GaSb (110) with a cubic La2O3 (110) overlayer
functional: ML-r2SCAN+rVV10
remark: this method failed a lab check
work of separation W_sep: 0.75 J m-2

Al0.1875Ga0.8125As/In0.625Ga0.375As on GaP(110)
functional: ML-HSE06 + spin-orbit coupling
remark: this method failed a lab check
conduction band offset Ec(In0.625Ga0.375As) − Ec(Al0.1875Ga0.8125As): -0.60 eV

GeAs4Se7(10-12) surface (P-3m1, trigonal), from the bulk band edges
functional: ML-HSE06
ionization energy: 5.04 eV

Ca3Sn12Ge9Bi4O42 (C2, monoclinic)
functional: ML-r2SCANh
remark: without LO-TO splitting
top zone-centre optical mode: 832 cm-1

NiCu4Al (C2/m, monoclinic)
functional: ML-r²SCAN
estimated Eg: 0.00 eV

Pu2Cl3F (C2/m)
functional: ML-r2SCAN+rVV10
plasma frequency: 0.34 eV

CdSnIrO6 (P312, trigonal)
functional: ML-r²SCAN
formation enthalpy: -1.16 eV atom⁻¹

Cr2CoB2(010) surface (Cmmm, orthorhombic)
functional: ML-RPBE
N adsorption energy (RPBE): -1.27 eV

Pd (111)/Sn-ended CaSnO3 (010) (orthorhombic perovskite structure) interface
functional: ML-r2SCAN+rVV10
remark: this method failed a lab check
work of separation W_sep: 1.86 J m-2

ScHfCo2(100) surface (I4/mmm, tetragonal)
functional: ML-r²SCAN
surface formation energy: 2.14 J m-2

amorphous W88Pb12 oxide
functional: ML-r²SCAN
remark: a learned potential made the glass
static k value: 12.5

ScNb4Se8(10-14) surface (P6_3/mmc, hexagonal)
functional: ML-r²SCAN
E_vac − EF: 4.76 eV